This document contains no calculations or measurements, only machine-learned estimates of what each named method would give. Some random noise has been added.

Applied to a V(Ca)-In(Ca) pair in cubic CaF2, surrogate hybrid DFT (HSE06) gives the binding energy of the complex for neutral defects (positive if bound) as about 6.3 eV.
Estimated pair binding energy (energy of the isolated neutral defects minus that of the neutral pair) for one Bi atom in place of a host Mo atom adjacent to the vanadium adatom in 1L-MoS2 (surrogate hybrid DFT (HSE06)): 5.5 eV.
The surrogate hybrid DFT (HSE06) number for the association energy (neutral defects, positive means attraction) of Re substituting for Sr neighboring a vacant O site in antiferrodistortive O₃SrTi is about 1.6 eV.
Next is a defect pair of Bi on the O site and Pt in an interstitial position in wurtzite BeO (P63mc), where surrogate hybrid DFT (HSE06) puts the pairing energy (neutral defects, energy released on pairing) at about 6.1 eV.
Next is a complex of substitutional ruthenium on the tin site and interstitial chromium in tetragonal tin(II) oxide, where surrogate hybrid DFT (HSE06) puts the pair binding energy (isolated defects minus complex) for neutral defects at about 2.6 eV.
For Sn substituting for W immediately neighbouring one Ru atom adsorbed on the sheet in 1L-WSe2 (remark: all defects neutral), surrogate hybrid DFT (HSE06) gives the pairwise binding energy as about 3.0 eV.
Note on the B-Ge pair (B$_{\mathrm{i}}$–Ge$_{\mathrm{In}}$) in InP: association energy (> 0 is attractive) for neutral defects with surrogate hybrid DFT (HSE06) is 1.0 eV.
Result for Si on Sn's site next to Zr on Sn's site in alpha-SnO (P4/nmm), surrogate hybrid DFT (HSE06) level, E_bind for neutral defects (isolated defects minus complex): about 0.0 eV.
This section concerns a vanadium substitutional on Be next to a N substitutional on O in wurtzite BeO (P6<sub>3</sub>mc), whose binding energy (positive if they attract) (between neutral defects) in surrogate hybrid DFT (HSE06) is 7.58 eV.
The surrogate hybrid DFT (HSE06) prediction for the Eb for neutral defects (energy cost of separating the pair) of Li on Ga's site next to interstitial C in zinc-blende GaP (F-43m) is 1.7 eV.
The binding energy for neutral pair from neutral constituents (isolated defects minus complex) that surrogate hybrid DFT (HSE06) assigns to a complex of Ti at an interstitial site and an As atom occupying a N lattice site in hexagonal boron nitride is 0.8 eV.
The predicted binding energy Eb for neutral pair from neutral constituents (positive if bound) for the aluminum-copper pair (Alᵢ–Cuᵢ) in zinc selenide, using surrogate hybrid DFT (HSE06), is 0.3 eV.
For $\mathrm{V_{Ga}}$–$\mathrm{Co_{i}}$ in zinc blende GaP (F$\bar{4}$3m), the E$_b$ for neutral defects (energy cost of separating the pair) at the surrogate hybrid DFT (HSE06) level of theory is about 4.76 eV.
The surrogate hybrid DFT (HSE06) Eb for neutral defects (> 0 is attractive) for Nb_i-Ag_i in anatase TiO2 (I41/amd) is about 0.0 eV.
Within surrogate hybrid DFT (HSE06), the binding energy (positive if they attract) (between neutral defects) for Ru on Sr's site next to interstitial Cu in tetragonal SrTiO3 (I4/mcm) comes to 2.2 eV.
